Estimated by a model fitted to DFT

P-6m2 ZrTe(10-10) on P42/nmc Zn3P2(100) was studied in estimated r²SCAN+rVV10 (remark: this method failed a lab check: work of separation), where its work of separation W_sep equals 0.58 J m-2.